Estimates for ideal, clean interfaces

Q: What does ML-estimated r²SCAN+rVV10 give for a Mg(0001) coating on Ta<sub>2</sub>C(01−12) (remark: this method has passed no lab check, and failed one on pairs that react)?
A: The ideal work of separation (W<sub>sep</sub>) is 2.57 J m⁻².

Task: estimate the ML-estimated r²SCAN+rVV10 result for P3221 SiO2(01-11) on Pnma BaBr2(100).
Answer: separation work 1.02 J m⁻²

Q: What does ML-estimated r²SCAN+rVV10 give for P-43m Cu3NbS4(100) on R-3m RbLaO2(10-14)?
A: The separation work is 1.09 J m⁻².

Q: What does ML-estimated r²SCAN+rVV10 give for F-43m CdSe(100) on F-43m NbRuSb(100)?
A: The separation work is 1.68 J m⁻².

Q: What does ML-estimated r²SCAN+rVV10 give for the Y<sub>3</sub>Ge<sub>5</sub>(011) (Fdd2)/CoAl(100) (Pm-3m) interface?
A: The separation work is 4.5 J m⁻².

Task: estimate the ML-estimated r²SCAN+rVV10 result for a CuZn(110) coating on LaAlO<sub>3</sub>(11−20) (remark: this method failed a lab check: a work of adhesion's change between two substrates).
Answer: ideal work of separation (W<sub>sep</sub>) 1.1 J m⁻²

Task: estimate the ML-estimated r²SCAN+rVV10 result for an In(101) coating on CaWO<sub>4</sub>(001) (remark: this method failed a lab check: a work of adhesion's change between two substrates).
Answer: ideal work of separation (W<sub>sep</sub>) 0.36 J m⁻²

Q: What does ML-estimated r²SCAN+rVV10 give for the Fe(110) (Im-3m)/Ni<sub>3</sub>S<sub>2</sub>(10-11) (R32) interface?
A: The separation work is 2.98 J m⁻².

Task: estimate the ML-estimated r²SCAN+rVV10 result for the LaSe(100) (Fm-3m)/RuTe<sub>2</sub>(100) (Pa-3) interface (remark: this method failed a lab check: work of separation).
Answer: separation work 1.25 J m⁻²

Q: What does ML-estimated r²SCAN+rVV10 give for the CoAl(110) (Pm-3m)/SiSe<sub>2</sub>(110) (Ibam) interface (remark: this method failed a lab check: work of separation)?
A: The separation work is 0.46 J m⁻².

Q: What does ML-estimated r²SCAN+rVV10 give for the ScN(100) (Fm-3m)/CdS(110) (F-43m) interface?
A: The separation work is 0.54 J m⁻².

Task: estimate the ML-estimated r²SCAN+rVV10 result for P6/mmm NbB2(11-20) on P63/mmc Ru(10-11).
Answer: separation work 4.96 J m⁻²

Task: estimate the ML-estimated r²SCAN+rVV10 result for an Au(111) coating on polar orthorhombic hafnia-structured ZrO<sub>2</sub>(210) (remark: this method failed a lab check: a work of adhesion's change between two substrates).
Answer: ideal work of separation (W<sub>sep</sub>) 0.87 J m⁻²

Q: What does ML-estimated r²SCAN+rVV10 give for the LaPb<sub>3</sub>(110) (Pm-3m)/Th<sub>3</sub>N<sub>4</sub>(0001) (R-3m) interface (remark: this method failed a lab check: work of separation)?
A: The separation work is 1.15 J m⁻².

Task: estimate the ML-estimated r²SCAN+rVV10 result for the C(100) (Fd-3m)/Sr<sub>4</sub>As<sub>2</sub>O(001) (I4/mmm) interface.
Answer: separation work 0.95 J m⁻²

Q: What does ML-estimated r²SCAN+rVV10 give for Fd-3m YPt2(100) on I4/mmm WSi2(110)?
A: The separation work is 3.36 J m⁻².

Task: estimate the ML-estimated r²SCAN+rVV10 result for the AcOBr(001) (P4/nmm)/BeF<sub>2</sub>(10-11) (P3<sub>1</sub>21) interface.
Answer: separation work 0.68 J m⁻²

Task: estimate the ML-estimated r²SCAN+rVV10 result for the Ni(100) (Fm-3m)/NbPd<sub>3</sub>(001) (I4/mmm) interface.
Answer: separation work 5.16 J m⁻²

Q: What does ML-estimated r²SCAN+rVV10 give for the SnF<sub>3</sub>(100) (Fm-3m)/CdSe(100) (F-43m) interface?
A: The separation work is 0.48 J m⁻².

Q: What does ML-estimated r²SCAN+rVV10 give for the Li<sub>3</sub>Sb(100) (Fm-3m)/LaOF(001) (P4/nmm) interface?
A: The separation work is 1.07 J m⁻².

Task: estimate the ML-estimated r²SCAN+rVV10 result for R-3m SmSI(0001) on P2/c LuTaO4(010).
Answer: separation work 0.22 J m⁻²

Q: What does ML-estimated r²SCAN+rVV10 give for a Ga(010) coating on LaAlO<sub>3</sub>(10−14) (remark: this method failed a lab check: a work of adhesion's change between two substrates)?
A: The ideal work of separation (W<sub>sep</sub>) is 1.11 J m⁻².

Q: What does ML-estimated r²SCAN+rVV10 give for the SrPd<sub>5</sub>(0001) (P6/mmm)/Li(110) (Im-3m) interface?
A: The separation work is 3 J m⁻².

Q: What does ML-estimated r²SCAN+rVV10 give for Pm-3m SmRh(111) on P21/c MoO2(10-1)?
A: The separation work is 2.7 J m⁻².